At the ML-r2SCAN+rVV10 level, ordered RaSe0.5S0.5 (R-3m, rhombohedral) shows a predicted band gap with SOC of 2.42 eV.